Estimates for ideal, clean interfaces

Im-3m Fe(100) on Pnnm OsP2(010); ML-predicted r2SCAN+rVV10 (remark: this method failed a lab check: work of separation); interfacial work of separation 3.71 J/m2
La2SiO5(100) covered by Sr3SnO(100); ML-predicted r2SCAN+rVV10 (remark: this method failed a lab check: work of separation); interfacial work of separation 1.43 J/m2
Cu2CdGeTe4(001) covered by SrS(100); ML-predicted r2SCAN+rVV10; interfacial work of separation 0.64 J/m2
V(110) covered by Zr5Te4(110); ML-predicted r2SCAN+rVV10; interfacial work of separation 2.38 J/m2
MgAu(110) covered by CoSi2(110); ML-predicted r2SCAN+rVV10; interfacial work of separation 2.28 J/m2
AlGaAs2(112) [zincblende (110)] covered by FeS2(100); ML-predicted r2SCAN+rVV10; interfacial work of separation 0.86 J/m2
P-3m1 La2O3(01-11) on Pmc21 AlGaN2(100) [wurtzite (11-20)]; ML-predicted r2SCAN+rVV10; interfacial work of separation 2.15 J/m2
Sr4As2O(001) covered by ZrS(001); ML-predicted r2SCAN+rVV10 (remark: this method failed a lab check: work of separation); interfacial work of separation 0.47 J/m2
P63/mmc Pt2B(10-10) on P63/mmc Be(0001); ML-predicted r2SCAN+rVV10; interfacial work of separation 3.45 J/m2
Pt3Sn(111)/Nb2C(01−12) stack; ML-predicted r2SCAN+rVV10 (remark: this method has passed no lab check, and failed one on pairs that react); interfacial work of separation 3.79 J/m2
Rh(001)/BiOCl(001) stack; ML-predicted r2SCAN+rVV10 (remark: this method failed a lab check: a work of adhesion's change between two substrates); interfacial work of separation 0.78 J/m2
La2O2Te(101) covered by RbHoSe2(11-20); ML-predicted r2SCAN+rVV10; interfacial work of separation 0.81 J/m2
BaGeO3(001) covered by FePt(101); ML-predicted r2SCAN+rVV10 (remark: this method failed a lab check: work of separation); interfacial work of separation 0.84 J/m2
ZnSe2(100) covered by NiSi(001); ML-predicted r2SCAN+rVV10 (remark: this method failed a lab check: work of separation); interfacial work of separation 1.43 J/m2
BeO(0001)A covered by LuMg(111); ML-predicted r2SCAN+rVV10 (remark: this method failed a lab check: work of separation); interfacial work of separation 2.72 J/m2
Bi2Ru2O7(111) covered by Nb3Ge(111); ML-predicted r2SCAN+rVV10; interfacial work of separation 3.89 J/m2